Machine-learning estimates, not calculations

When cubic K(100)/cubic LaRu₂(100) is calculated with ML-predicted r2SCAN+rVV10, the work of separation W_sep is 1.07 J m-2.
When tetragonal Na₄OI₂(001)/monoclinic TaON(100) is calculated with ML-predicted r2SCAN+rVV10, the work of separation W_sep is 0.33 J m-2.
When hexagonal Nb₅N₆(0001)/rhombohedral MgTiO₃(0001) is calculated with ML-predicted r2SCAN+rVV10 (remark: this method failed a lab check: work of separation), the work of separation W_sep is 3.33 J m-2.
We ran ML-predicted r2SCAN+rVV10 on Im-3m W(110) on P-4m2 Si3Ge(112) [diamond structure (110)] (remark: this method failed a lab check: work of separation) and found that its work of separation W_sep is 4 J m-2.
We ran ML-predicted r2SCAN+rVV10 on trigonal PtSe₂(0001)/trigonal Ti₃O(0001) and found that its work of separation W_sep is 2.9 J m-2.
We ran ML-predicted r2SCAN+rVV10 on cubic YSe(100)/orthorhombic CaCl₂(010) (remark: this method failed a lab check: work of separation) and found that its work of separation W_sep is 0.65 J m-2.
We ran ML-predicted r2SCAN+rVV10 on trigonal Ti₂O(101̄0)/tetragonal Ti₅Si₄(001) and found that its work of separation W_sep is 4.42 J m-2.
When cubic YPt₃(100)/cubic MgSe₂(100) is calculated with ML-predicted r2SCAN+rVV10 (remark: this method failed a lab check: work of separation), the work of separation W_sep is 1.83 J m-2.
When P21/c MoO2(100) on P63/mmc Pm(0001) is calculated with ML-predicted r2SCAN+rVV10, the work of separation W_sep is 2.85 J m-2.
We ran ML-predicted r2SCAN+rVV10 on Co(0001)/Mo-ended Mo₂B(001) (CuAl2 type) (remark: this method has passed no lab check, and failed one on pairs that react) and found that its work of separation W_sep is 4.96 J m-2.
When cubic BaZrO₃(100)/tetragonal KN₃(001) is calculated with ML-predicted r2SCAN+rVV10, the work of separation W_sep is 0.74 J m-2.
We ran ML-predicted r2SCAN+rVV10 on orthorhombic PtGe(001)/tetragonal PbTiO₃(100) (remark: this method failed a lab check: work of separation) and found that its work of separation W_sep is 1.18 J m-2.